# Values estimated by a neural network for possibly hypothetical materials

Calculations on YSb3O9 in No. 63 with ML-HSE06 yield an ε_∞ of 3.66.

Calculations on ZnYGaO4 in No. 10 with ML-r2SCAN yield an ε_∞ of 3.83.